Rough figures, taken from calculations and perturbed at random

crystal  space group  system  theory  remark  result
sapphire (Al2O3)  -  F on O's site next to N on O's site  approximate HSE06  -  +1/0 transition level relative to the CBM (downward) 5.55 eV
bixbyite In2O3  Ia-3  Ga-on-In substitution and the F-on-O substitution side by side  approximate HSE06  -  binding energy (positive if they attract) (between neutral defects) 0.32 eV
diamond cubic Si  -  Sn on Si's site next to interstitial Si  approximate HSE06  -  pair binding energy at total charge +2 0.04 eV
YOF  R-3m  S in interstitial configuration carrying total charge +2, rhombohedral  approximate r2SCAN  In r2SCAN a form with the displaced host atom further from the guest, or the host further rearranged, lies up to 0.6 eV below the lowest compact form; In r2SCAN the search met a form with two or more host atoms on other elements' sites, 2.3 eV under the path's top  energy barrier for diffusion (excluding formation) (within the (0 0 1) plane) 2.13 eV